Surrogate-model predictions

When a nearest-neighbor pair of Zn on the Al site and S replacing an O atom in alpha-Al2O3 [R-3c] is calculated with surrogate HSE06, the defect-pair binding energy for S_O(+1) + Zn_Al(-1) → S_O–Zn_Al(0) is 1.06 eV.

We ran estimated HSE06 on the Si_Zn-Sn_Zn complex in zinc-blende ZnS and found that its binding energy (positive if they attract) (Si_Zn(+2) + Sn_Zn(0) → Si_Zn–Sn_Zn(+2)) is 0.45 eV.

We ran ML-estimated HSE06 on interstitial oxygen beside substitutional fluorine on the arsenic sublattice in In0.5Ga0.5As, with In and Ga in alternate (001) planes (the real alloy is mostly random) and found that its binding energy (attraction positive) for F_As(0) + O_i(0) → F_As–O_i(0) is 0.9 eV.

We ran ML-predicted HSE06 on the Fe_Zr-N_O complex in monoclinic ZrO2 and found that its fixed-charge binding energy (q = +4) is 1.61 eV.

We ran estimated HSE06 on the nearest-neighbour configuration of substitutional Al on the Si site and a vacancy left by a missing Si atom in HfSiO4 [I41/amd] and found that its charge-conserving binding energy for Al_Si(0) + v_Si(0) → Al_Si–v_Si(0) is 0.74 eV.

We ran estimated HSE06 on the Cl_O-Cl_O complex in cuprite Cu2O and found that its binding energy (positive if they attract) (between neutral defects) is 0.67 eV.

We ran estimated HSE06 on Al on Ge's site next to In on Ge's site in tetragonal GeO2 and found that its reaction energy gain for Al_Ge(-1) + In_Ge(-1) → Al_Ge–In_Ge(-2) is -0.41 eV.

We ran ML-predicted HSE06 on interstitial Cu next to interstitial O in silicon and found that its binding energy (positive if they attract) (between neutral defects) is 0.24 eV.